SiZr₄B₆ (space group C2/m, no. 12), neutral missing boron atom (v_B), B-rich by ML-r2SCAN meta-GGA → E_form 2.4 eV
BiPS₄ (space group P4/n, no. 85), neutral missing sulfur atom (v_S), S-rich by ML-HSE06+D3 → E_form 1.1 eV